We used a machine-learned model to estimate what the named method would give for every value below; these are not calculations or measurements. Some random noise has been added.

Evaluating the binding energy (separated minus paired, all defects neutral) for a vacant O site and interstitial vanadium in adjacent positions in the θ-Al2O3 lattice with ML-predicted HSE06 gives 4.0 eV.
With exchange and correlation described by ML-predicted r2SCAN, the segregation energy (energy change on moving the dopant from inside the semiconductor to its most stable interface site) for the Co interstitial at the junction of Lu (hcp) and SiGe(110) (remark: an idealized interface) is -2.2 eV.
The interfacial work of separation for Sn(100) on Ti-ended Mn5Si3-type Ti5Si3(0001) with 2.8 F atoms per square nanometre between them (remark: this method has passed no lab check, and failed one on pairs that react), according to ML-predicted r2SCAN+rVV10, is 1.76 J/m2.
The ML-predicted HSE06 data give the defect-pair binding energy for the nearest-neighbour pair of one Nb atom adsorbed on the sheet and the Hf-on-Te substitution in monolayer MoTe2 (remark: all defects neutral) as 0.6 eV.
If ML-predicted r2SCAN is used for the Be(0001)/Nb-ended NbB2(0001) (aluminium diboride structure) boundary decorated with 1.4e15 atoms/cm² of B (remark: not checked against measurements), the resulting relaxed work of adhesion is 3.5 J/m2.
Entry for Sn(100)/lithium niobate-type LiTaO3(11-20) with a sheet density of 2.5e14 O atoms per cm² between film and substrate (remark: this method failed a lab check: a work of adhesion's change between two substrates): ML-predicted r2SCAN+rVV10 relaxed separation work (lower of the values for leaving the impurity on the film or on the substrate) = 0.9 J/m2.
As for one N atom in an interstitial position and the Na interstitial in adjacent positions in the InGaAs2 (P-4m2) lattice, the neutral-pair binding energy (positive when the pair is more stable than its separate neutral parts) with ML-predicted HSE06 comes out at about 1.3 eV.
For the Cr(110)/MgO(110) (rock salt structure) junction incorporating 0.17 ML of B (remark: not checked against measurements), the ML-predicted r2SCAN relaxed work of separation (cost per unit area of detaching the film, with the impurity on the more favourable face) is about 2.6 J/m².
Within the ML-predicted HSE06 approximation, the defect binding energy (pair and separate parts all uncharged, positive means bound) for a vacancy on the Ge sublattice as a nearest neighbour of Ni at a site normally held by Si in SiGe, ordered as zinc blende (the real alloy is random) takes the value 1.61 eV.
In ML-predicted r2SCAN, the dopant segregation energy (positive if the dopant prefers the semiconductor interior to every interface site) associated with a single Si atom replacing Ge at the plane of contact between RhSi and Ge(110) (remark: an idealized interface) is -0.53 eV.
In the case of the Fe interstitial at the buried interface of ZrGe (FeB type)-covered Ge(001) (remark: an idealized interface), the energy of segregation (dopant at the optimal interface site minus dopant in the semiconductor) from ML-predicted r2SCAN is about -3.5 eV.
In ML-predicted r2SCAN, the interface segregation energy (lowest-energy interface site minus semiconductor bulk site) associated with the B-on-Ge substitution placed at the BaSi-on-Ge(111) interface (remark: an idealized interface) is -0.1 eV.
ML-predicted HSE06 defect-pair binding energy (all species neutral, positive for attraction) for an interstitial Pt atom and the V_Ce defect in adjacent positions in the fluorite CeO2 lattice: about 5.9 eV.
Within the ML-predicted r2SCAN approximation, the segregation energy per dopant atom for an interface between IrSi and SiGe(001) containing Mg occupying one Si site (remark: an idealized interface) takes the value -2.1 eV.
System: substitutional Se on the Ge site paired with the B-on-Si substitution at nearest-neighbour distance in SiGe (F-43m); functional: ML-predicted HSE06; binding energy (energy released when two neutral defects form a neutral pair): 1.7 eV.
This section concerns TiO2-ended SrTiO3(001) (cubic perovskite structure) covered first with a sheet density of 9.9e14 O atoms per cm² and then with Pb(001) (remark: not checked against measurements), whose film-substrate work of separation (including relaxation, with the impurity remaining on the surface where it is more stable) in ML-predicted r2SCAN is 0.1 J/m2.
For reference, the ML-predicted r2SCAN best-site segregation energy for the YPt2/Si(001) interface with a substitutional Te atom (remark: an idealized interface) is -1.3 eV.
For a substitutional C atom located at the Si(111)/ZrMo2 boundary (remark: an idealized interface), we find the ML-predicted r2SCAN segregation energy (best interface site versus semiconductor bulk, negative values favour pile-up) to be -0.6 eV.
